- C10H4S4 in C2221: ML-r²SCAN+rVV10 hole mass 4.6 m_e
- TaNbH10C2O6 in No. 56: ML-r²SCAN+rVV10 hole mass 4.8 m_e
- Ni4Y8Ba5O21 in No. 87: ML-r²SCAN+U hole mass 3.7 m_e
- zinc chloride (ZnCl2) in No. 166: ML-r²SCAN+rVV10 hole mass 2.12 m_e
- Ga3Na4Ge3O12Cl in No. 218: ML-r²SCAN hole mass 27.4 m_e
- C6H18F4GeP2 in P21/c: ML-r²SCAN+rVV10 hole mass 7.0 m_e
- Rb3K2IO6 in No. 12: ML-r²SCAN hole mass 10.7 m_e
- Ga2SiO5 in No. 2: ML-r²SCAN hole mass 3.8 m_e
- MnPbCa2Cl8 in No. 10: ML-r²SCAN+rVV10 hole mass 1.75 m_e
- C5H5BIBr in No. 2: ML-r²SCAN+rVV10 hole mass 3.8 m_e
- K2BeVOF7 in P-1: ML-r²SCAN hole mass 27.5 m_e
- ScInB2Se6 in No. 148: ML-r²SCAN hole mass 0.87 m_e
- nickel dichromate (NiCr2O7) in No. 44: ML-r²SCAN+U hole mass 5.9 m_e
- Cs3Y2Br9 in R-3c: ML-r²SCAN+rVV10 hole mass 2.10 m_e
- Ba5GeSb2 in No. 62: ML-r²SCAN+rVV10 hole mass 1.33 m_e
- PaLiCs2S4 in No. 10: ML-r²SCAN+rVV10 hole mass 1.39 m_e